Surrogate-model predictions

Calculations on one C atom in an interstitial position with one Fe atom in an interstitial position as its nearest neighbour in 4H-SiC (P63mc) with ML-HSE06 yield a binding energy (positive if they attract) (between neutral defects) of 2.1 eV.
Calculations on a complex of the Ni interstitial and the Li interstitial at nearest-neighbour separation in diamond cubic Si (Fd-3m) with surrogate HSE06 yield a binding energy of the complex formed via Li_i(+1) + Ni_i(0) → Li_i–Ni_i(+1) of 0.08 eV.
With surrogate HSE06, we obtain for a complex of yttrium substituting for hafnium and interstitial nitrogen in monoclinic HfO2 (P21/c) a E_B (neutral) of 2.6 eV.
With surrogate HSE06, we obtain for substitutional sulfur on the oxygen sublattice next to a fluorine atom at an interstitial site in HfZrO4 (Pc) (an ordered alloy) a binding energy for E_F pinned at the host's own trapped hole's level of 0.99 eV.
Calculations on N on O's site next to P on Al's site in sapphire (Al2O3) with estimated HSE06 yield a binding energy of the complex formed via N_O(-1) + P_Al(+2) → N_O–P_Al(+1) of 2.47 eV.
Calculations on the B_Zr-O_i complex in monoclinic ZrO2 with ML-predicted HSE06 yield a stabilization energy of the pair in B_Zr(-1) + O_i(-2) → B_Zr–O_i(-3) of 0.41 eV.
Calculations on a complex of a Ti atom occupying a Ga site and a F_i interstitial in wurtzite GaN with estimated HSE06 yield a defect-pair binding energy for Ti_Ga(+1) + F_i(-1) → Ti_Ga–F_i(0) of 0.97 eV.
Calculations on La on Si's site next to Mg on Si's site in beta-Si3N4 with surrogate HSE06 yield an association energy for La_Si(-1) + Mg_Si(-1) → La_Si–Mg_Si(-2) of 0.33 eV.
Calculations on Mg on Ge's site next to interstitial K in SiGe, ordered as zinc blende (the real alloy is random) with ML-estimated HSE06 yield a binding energy (positive if they attract) (Mg_Ge(0) + K_i(+1) → Mg_Ge–K_i(+1)) of 0.56 eV.
Calculations on an Al_Zn substitution next to a F_i interstitial in wurtzite ZnO with ML-predicted HSE06 yield a binding energy when E_F lies at mid-gap of 0.76 eV.
Calculations on the vanadium interstitial next to a substitutional boron atom in cubic diamond (C) with ML-predicted HSE06 yield a binding energy E<sub>b</sub> (> 0 is attractive) for Fermi level in the middle of the gap of 2.12 eV.
With surrogate HSE06, we obtain for Ca occupying one Ga site adjacent to substitutional P on the O site in β-Ga2O3 a binding energy associated with Ca_Ga(-1) + P_O(+1) → Ca_Ga–P_O(0) of 0.24 eV.